Values estimated by a neural network for known or invented materials (not calculations):

When non-crystalline Al–B–Si–O–N (20.7 at.% Al, 15.1 at.% B, 7.3 at.% Si, 33.5 at.% O and 23.3 at.% N) is calculated with ML-r²SCAN (remark: a learned potential made the glass), the ε_s is 7.30.